formula  symmetry  method  result
Si2NiGe2IrPt  C2/m  ML-DFT-r2SCAN  absorptive part of the interband relative permittivity at 3 eV 15.2
Cr3Zn  P63/mmc  ML-DFT-r2SCAN  ρλ along the most favorable axis 35.7 ×10⁻¹⁶ Ω m²
CdTl6Cl8  P1  ML-r²SCAN shifted to the HSE06 gap+SOC  theoretical maximum power conversion efficiency of a 0.5 μm thick solar cell from direct absorption 1.2 %
AlGaCa2O5  Ima2  ML-DFT-r2SCAN  maximum squared thickness-shear coupling factor 3.6 %